Approximate values: calculated results with some random noise added.

Within the approximate r2SCAN approximation, the solute segregation energy at the strongest trapping site for vanadium in aluminum at 850 K takes the value about -0.54 eV.
Applied to Co in Ti at 500 K, approximate r2SCAN gives the solute segregation energy at the strongest trapping site as about -0.9 eV.
For thallium in tantalum at 750 K, the solute segregation energy at the strongest trapping site at the approximate r2SCAN level of theory is -0.8 eV.
The approximate r2SCAN prediction for the solute segregation energy at the strongest trapping site of zinc in nickel at 700 K is about -0.31 eV.
The approximate r2SCAN value of the solute segregation energy at the strongest trapping site for I in Co at 750 K is -1.34 eV.
Turning to platinum in palladium at 500 K, the approximate r2SCAN solute segregation energy at the strongest trapping site amounts to about -0.52 eV.
Estimated solute segregation energy at the strongest trapping site for platinum in titanium at 750 K (approximate r2SCAN): -0.68 eV.
Approximate r2SCAN solute segregation energy at the strongest trapping site for iridium in titanium at 550 K: -0.7 eV.
Estimated solute segregation energy at the strongest trapping site for Zr in Ir at 750 K (approximate r2SCAN): -1.15 eV.
With the approximate r2SCAN functional, the solute segregation energy at the strongest trapping site for antimony in iridium at 750 K works out to -1.27 eV.
Approximate r2SCAN predicts the solute segregation energy at the strongest trapping site for rhenium in tantalum at 700 K to be -0.45 eV.
Going by approximate r2SCAN, the solute segregation energy at the strongest trapping site for hafnium in palladium at 900 K should be about 0.08 eV.
In the case of oxygen in ruthenium at 400 K, the solute segregation energy at the strongest trapping site from approximate r2SCAN is -1.62 eV.
